# ML estimates for materials that may not exist

- Sc2S3(001) (Fddd)/Al2O3(0001) (R-3c) heterojunction: ML-r2SCAN+rVV10 with HSE06 band edges valence offset (film less substrate) 2.25 eV
- R-3c Ga2O3(10-11) on P31c Ge3N4(10-10): ML-r2SCAN+rVV10 with HSE06 band edges valence offset (film less substrate) -2.01 eV
- Cu2O(110) (Pn-3m)/GaBO3(10-14) (R-3c) heterojunction: ML-r2SCAN+rVV10 with HSE06 band edges valence offset (film less substrate) 3.89 eV
- Ama2 Sr2GeSe4(010) on F-43m InAs(110): ML-r2SCAN+rVV10 with HSE06 band edges valence offset (film less substrate) -0.97 eV
- LaN(100) (Fm-3m)/PbTiO3(100) (P4mm) heterojunction: ML-r2SCAN+rVV10 with HSE06 band edges valence offset (film less substrate) 1.05 eV
- ZrO2(100) (P4_2/nmc)/BeS(100) (F-43m) heterojunction: ML-r2SCAN+rVV10 with HSE06 band edges valence offset (film less substrate) -2.55 eV
- C2/c LiTa3O8(110) on I-43m Ca4Al6O13(100): ML-r2SCAN+rVV10 with HSE06 band edges valence offset (film less substrate) -1.30 eV
- Rb2S(111) (Fm-3m)/SrF2(111) (Fm-3m) heterojunction: ML-r2SCAN+rVV10 with HSE06 band edges valence offset (film less substrate) 5.35 eV
- In2Si2O7(110) (C2/m)/Cu3TaS4(100) (P-43m) heterojunction: ML-r2SCAN+rVV10 with HSE06 band edges valence offset (film less substrate) -2.62 eV
- SiGe(110) (F-43m)/LiNbO2(0001) (P6_3/mmc) heterojunction, fit 2: ML-r2SCAN+rVV10 with HSE06 band edges valence offset (film less substrate) -0.13 eV
- Mg3Sb2(0001) (P-3m1)/Cr2O3(0001) (R-3c) heterojunction: ML-r2SCAN+rVV10 with HSE06 band edges valence offset (film less substrate) 3.08 eV
- Si2N2O(010) (Cmc2_1)/Ag2BaGeS4(100) (I-42m) heterojunction: ML-r2SCAN+rVV10 with HSE06 band edges valence offset (film less substrate) -2.04 eV
- P42/mnm MgSb2O6(101) on C2/m AlNbO4(001): ML-r2SCAN+rVV10 with HSE06 band edges valence offset (film less substrate) 0.11 eV
- HfS2(0001) (P-3m1)/XeF4(10-2) (P2_1/c) heterojunction: ML-r2SCAN+rVV10 with HSE06 band edges valence offset (film less substrate) 3.09 eV
- Sr3BiN(100) (Pm-3m)/Ca2Ta2O7(100) (Fd-3m) heterojunction: ML-r2SCAN+rVV10 with HSE06 band edges valence offset (film less substrate) 2.51 eV
- RbCl(110) (Fm-3m)/SrS(100) (Fm-3m) heterojunction: ML-r2SCAN+rVV10 with HSE06 band edges valence offset (film less substrate) -2.40 eV
- TcP3(100) (Pnma)/MgWO4(010) (P2/c) heterojunction: ML-r2SCAN+rVV10 with HSE06 band edges valence offset (film less substrate) 2.88 eV
- Ag2BaS2(10-11) (P-3m1)/MoTe2(0001) (P6_3/mmc) heterojunction: ML-r2SCAN+rVV10 with HSE06 band edges valence offset (film less substrate) 0.16 eV
- BaWO4(001) (I4_1/a)/AuBr(001) (P4_2/ncm) heterojunction: ML-r2SCAN+rVV10 with HSE06 band edges valence offset (film less substrate) -2.08 eV
- BiPO4(0001) (P3_121)/La2Zr2O7(110) (Fd-3m) heterojunction: ML-r2SCAN+rVV10 with HSE06 band edges valence offset (film less substrate) -0.31 eV
- Pnma BaCl2(001) on Pm-3m BaSnO3(110): ML-r2SCAN+rVV10 with HSE06 band edges valence offset (film less substrate) -0.15 eV
- R-3m ScAlCO(01-12) on R-3m Sr3V2O8(01-12): ML-r2SCAN+rVV10 with HSE06 band edges valence offset (film less substrate) 4.44 eV
- BaCO3(001) (Pnma)/Te4O9(0001) (R-3) heterojunction: ML-r2SCAN+rVV10 with HSE06 band edges valence offset (film less substrate) 1.19 eV
- P4/mmm K2PdCl4(201) on P42/nmc HfO2(001): ML-r2SCAN+rVV10 with HSE06 band edges valence offset (film less substrate) 1.28 eV
- ZnSiAs2(110) (I-42d)/SrBi2Ta2O9(100) (Cmc2_1) heterojunction: ML-r2SCAN+rVV10 with HSE06 band edges valence offset (film less substrate) 2.85 eV
- KNdTe2(10-11) (R-3m)/RbLaS2(0001) (R-3m) heterojunction, fit 3: ML-r2SCAN+rVV10 with HSE06 band edges (remark: 4f levels left out) valence offset (film less substrate) 0.02 eV
- RbIO3(11-20) (R3m)/CaIn2P2(0001) (P6_3/mmc) heterojunction: ML-r2SCAN+rVV10 with HSE06 band edges valence offset (film less substrate) -2.97 eV
- P63/m PrBr3(10-10) on F-43m GaN(111)B, fit 3: ML-r2SCAN+rVV10 with HSE06 band edges (remark: 4f levels left out) valence offset (film less substrate) -0.85 eV
- Fm-3m Xe(111) on Pbam PbZrO3(011): ML-r2SCAN+rVV10 with HSE06 band edges valence offset (film less substrate) -1.66 eV
- ZrSiO4(110) (I4_1/amd)/ZnS(110) (F-43m) heterojunction: ML-r2SCAN+rVV10 with HSE06 band edges valence offset (film less substrate) -2.76 eV
- Fm-3m GeTe(100) on F-43m ScNiBi(110): ML-r2SCAN+rVV10 with HSE06 band edges valence offset (film less substrate) -0.12 eV
- F-43m GaSb(110) on P42/mnm SnO2(100), fit 4: ML-r2SCAN+rVV10 with HSE06 band edges valence offset (film less substrate) 3.38 eV